{"compound": "amorphous SiO2/HfO2 with an oxide layer of 50% Lu and 50% Pr", "method": "ML-r2SCAN", "remark": "a learned potential made the glass; this method failed a lab check; the HfO2 is largely crystalline", "threshold voltage shift ΔVth [V]": -0.432}
{"compound": "(Ce,Th)Ox-inserted amorphous SiO2/HfO2 (inserted cations: 75% Ce, 25% Th)", "method": "ML-r2SCAN", "remark": "a learned potential made the glass; this method failed a lab check; the HfO2 is largely crystalline", "threshold voltage shift ΔVth [V]": -0.470}
{"compound": "(Pm,Ba)Ox-inserted amorphous SiO2/HfO2 (inserted cations: 75% Pm, 25% Ba)", "method": "ML-r2SCAN", "remark": "a learned potential made the glass; this method failed a lab check; the HfO2 is largely crystalline", "threshold voltage shift ΔVth [V]": -0.825}
{"compound": "(V,Al)Ox-inserted amorphous SiO2/HfO2 (inserted cations: 75% V, 25% Al)", "method": "ML-r2SCAN", "remark": "a learned potential made the glass; this method failed a lab check; the HfO2 is largely crystalline", "threshold voltage shift ΔVth [V]": -0.069}
{"compound": "amorphous SiO2/HfO2 with an oxide layer of 75% In and 25% Lu", "method": "ML-r2SCAN", "remark": "a learned potential made the glass; this method failed a lab check; the HfO2 is largely crystalline", "threshold voltage shift ΔVth [V]": -0.159}
{"compound": "(Nd,Ta)Ox-inserted amorphous SiO2/HfO2 (inserted cations: 75% Nd, 25% Ta)", "method": "ML-r2SCAN", "remark": "a learned potential made the glass; this method failed a lab check; the HfO2 is largely crystalline", "threshold voltage shift ΔVth [V]": -0.426}
{"compound": "amorphous SiO2/HfO2 with an oxide layer of 75% V and 25% Th", "method": "ML-r2SCAN", "remark": "a learned potential made the glass; this method failed a lab check; the HfO2 is largely crystalline", "threshold voltage shift ΔVth [V]": -0.238}
{"compound": "(Lu,Ho)Ox-inserted amorphous SiO2/HfO2 (inserted cations: 50% Lu, 50% Ho)", "method": "ML-r2SCAN", "remark": "a learned potential made the glass; this method failed a lab check; the HfO2 is largely crystalline", "threshold voltage shift ΔVth [V]": -0.285}
{"compound": "(Cs,Li)Ox-inserted amorphous SiO2/HfO2 (inserted cations: 75% Cs, 25% Li)", "method": "ML-r2SCAN", "remark": "a learned potential made the glass; this method failed a lab check; the HfO2 is largely crystalline", "threshold voltage shift ΔVth [V]": -2.052}
{"compound": "(Th,Pm)Ox-inserted amorphous SiO2/HfO2 (inserted cations: 75% Th, 25% Pm)", "method": "ML-r2SCAN", "remark": "a learned potential made the glass; this method failed a lab check; the HfO2 is largely crystalline", "threshold voltage shift ΔVth [V]": -0.420}
{"compound": "amorphous SiO2/HfO2 with an oxide layer of 75% Sr and 25% Al", "method": "ML-r2SCAN", "remark": "a learned potential made the glass; this method failed a lab check; the HfO2 is largely crystalline", "threshold voltage shift ΔVth [V]": -0.889}
{"compound": "(U,Lu)Ox-inserted amorphous SiO2/HfO2 (inserted cations: 75% U, 25% Lu)", "method": "ML-r2SCAN", "remark": "a learned potential made the glass; this method failed a lab check; the HfO2 is largely crystalline", "threshold voltage shift ΔVth [V]": -0.140}